Estimated by a model fitted to DFT

zinc-blende CdTe, mobile interstitial Ti in charge state +1 by ML-predicted r2SCAN → migration energy 1.02 eV
WSe2, diffusing H interstitials in the -1 charge state, bulk 2H by ML-r2SCAN → migration barrier 1.01 eV
YF3, +4 state of Hf in interstitial configuration, orthorhombic by ML-predicted r2SCAN → long-range migration barrier 2.27 eV
Ga2O3 [C2/m], migration of interstitial Ag, β-phase, charge +2 by ML-estimated r2SCAN → rate-limiting migration barrier 0.33 eV
SiC, In_int [+3], 4H by surrogate HSE06 → migration barrier 2.75 eV
ZnSe [F-43m], interstitial In diffusion, zinc-blende, charge +1 by ML-predicted r2SCAN → migration barrier 0.94 eV
ZnTe [F-43m], Ru interstitial [0], zinc-blende by estimated r2SCAN → migration barrier 0.86 eV
Y3Al5O12 [Ia-3d], +2 state of interstitial C atoms, garnet by ML-estimated r2SCAN → migration barrier 1.27 eV
In2O3, In-site Re with an adjacent In vacancy in charge state +1, bixbyite by ML-predicted r2SCAN → diffusion barrier 3.32 eV
Ni [Fm-3m], Se_Ni + V_Ni complex, fcc by ML-predicted r2SCAN → diffusion barrier 1.31 eV
ZrSiO4, N_int with charge +1, zircon-type by ML-predicted HSE06 → migration barrier 2.16 eV
crystalline InGaZnO4, with Ga and Zn ordered in rows, interstitial Fe atom in charge state +4 by ML-estimated r2SCAN → migration barrier 1.48 eV